crystal & functional & remark & unrelaxed W$_{sep}$ [J/m^2] \\
\hline
BePd/amorphous Al$_2$O$_3$ gate stack & ML-r²SCAN & a learned potential made the glass & 1.8 \\
Ta3W on amorphous Al2O3 & ML-r²SCAN & a learned potential made the glass & 3.1 \\
Mg$_3$Ti/amorphous HfSiO$_4$ gate stack & ML-r²SCAN & a learned potential made the glass & 1.4 \\
CaRh/amorphous ZrO$_2$ gate stack & ML-r²SCAN & a learned potential made the glass & 2.9 \\
crystalline NbTc/amorphous HfSiO$_4$ gate stack & ML-r²SCAN & a learned potential made the glass & 2.0 \\
TaW/amorphous Al$_2$O$_3$ gate stack, with 7 interfacial O atoms per nm² & ML-r²SCAN & a learned potential made the glass & 2.0 \\
largely disordered Y$_3$Rh/amorphous HfO$_2$ gate stack, with 4.5 interfacial O atoms per nm² & ML-r²SCAN & a learned potential made the glass & 3.9 \\
crystalline HfWC$_2$/amorphous ZrO$_2$ gate stack & ML-r²SCAN & a learned potential made the glass & 2.2 \\
HfTa on amorphous HfSiO4 & ML-r²SCAN & a learned potential made the glass & 2.8 \\
crystalline Re$_3$ZrN$_4$/amorphous HfO$_2$ gate stack & ML-r²SCAN & a learned potential made the glass & 1.6 \\
Sb$_3$Hf/amorphous ZrO$_2$ gate stack, with 4.5 interfacial O atoms per nm² & ML-r²SCAN & a learned potential made the glass & 3.2 \\
Pt3Nb on amorphous ZrO2 with 2 O/nm² between them & ML-r²SCAN & a learned potential made the glass & 3.2 \\
Ti$_3$Sb/amorphous HfO$_2$ gate stack & ML-r²SCAN & a learned potential made the glass & 2.3 \\
Ti3Ba on amorphous HfO2 & ML-r²SCAN & a learned potential made the glass & 2.5 \\
Mo$_3$Si/amorphous SiO$_2$ gate stack & ML-r²SCAN & a learned potential made the glass & 1.1 \\
crystalline Mo$_3$WC$_4$/amorphous HfO$_2$ gate stack & ML-r²SCAN & a learned potential made the glass & 1.4 \\